GaNaK2O3 [Cmme, orthorhombic]; ML-DFT-r2SCAN; C12: 36 GPa
La2FeSb4Pt7 [C2/m, monoclinic]; ML-DFT-r2SCAN; C12: 106 GPa